These calculated values have been blurred a little, so none is exact.

In this work, the E_b for Fermi level at the host's own trapped hole's level (positive if bound) for the Zr_Hf–Zr_Hf complex in monoclinic HfO2 at the approximate HSE level is 0.09 eV.
Checked the approximate r2SCAN+rVV10 with HSE06 band edges E_v(bottom layer) - E_v(top layer) for a vertical antimonene/BiOBr heterostructure of monolayers (remark: unreliable, as it has next to no gap; this method failed a lab check: barrier for holes) and got about -3.15 eV.
Using approximate HSE, we find that the ΔE_m ([0 0 1] direction) for Vac_Ge-mediated Sc_Ge diffusion in rutile GeO2 (q = -5) (remark: The guest and the vacancy have formal charges of one sign, so they may repel, and be kept together only by the definition) is about 3.27 eV.
At the approximate HSE level, the acceptor level (0/-1) below E_c for the Hf_Si–Ge_Si complex in quartz (SiO2) (P3221, No. 154) is 1.9 eV.
For a system consisting of Vac_Y-mediated Ca_Y diffusion in bixbyite Y2O3 (q = -4) (remark: The guest and the vacancy have formal charges of one sign, so they may repel, and be kept together only by the definition), the approximate HSE migration energy (E_m) for three-dimensional transport is about 3.03 eV.
The value we adopt for the approximate r²SCAN E_b for As_C^{×} + C_i′ → (As_C–C_i)′ (positive if bound) of the C_i–As_C complex in C (Fd-3m, No. 227) is 4.84 eV.
Using approximate r²SCAN, we find that the E_seg,min for Hf in Pt at 550 K is -0.4 eV.
Using approximate r2SCAN+rVV10 with HSE06 band edges, we find that the E_v(bottom layer) - E_v(top layer) for a vertical ZrSeS/MoSTe heterostructure of monolayers (remark: unreliable, as it has next to no gap; this method failed a lab check: barrier for holes) is 0.8 eV.
Density functional theory with approximate HSE06 + spin-orbit coupling puts the E_c(second layer) - E_c(first layer) for the MgTe/CdMgTe (75% Cd) heterojunction (substrate: CdTe(001)) at about -0.84 eV.
In this work, the E_seg (bulk → site) for substitutional Sb at Ge site 5, coordinated by 2 Ti, 2 Ge and 2 Si, on the film side of the a-Ti0.50(Si,Ge)0.50/Si0.5Ge0.5 interface (wide sample 9) at the approximate HSE06 + spin-orbit coupling level is about -1.0 eV.
Approximate r2SCAN with HSE06 band edges puts the Schottky barrier Φ_p for the crystalline HfN–a-HfSiO4 interface, with 7 interfacial O atoms per nm² (remark: a learned potential made the glass; doubtful) at about 4.6 eV.
For Si on In's site next to a vacancy of As in CuAu-I ordered InGaAs2 (P-4m2, an ordered alloy) (remark: the host may rearrange around Si_In–v_As(0)), approximate HSE gives the E_b for neutral defects (positive if bound) as -0.76 eV.
When P incorporated on Ge or Si sites at the boundary between the Si0.5Ge0.5 layer and the underlying Si(110) (sheet concentration of 0.6×10¹⁴ atoms/cm²) (remark: the alloy is an ordered stand-in) is treated with approximate r²SCAN, the bulk-to-interface segregation energy ΔE_seg (Si0.5Ge0.5 bulk reference) is about 0.0 eV.
Note that the approximate r²SCAN migration energy (E_m) for three-dimensional transport for Ni migration by the interstitial mechanism in Cu2O (Pn-3m, cuprite, charge 0) (remark: At the highest saddle the closed shell isn't the lowest electronic state) is about 0.2 eV.
Going by approximate PBE0, the donor level (+1/0) above E_v for the Y_Ge–Si_Ge complex in α-quartz GeO2 (remark: Si_Ge–Y_Ge can rearrange into a lower defect; the host may rearrange around Si_Ge–Y_Ge(+1)) should be about 0.97 eV.
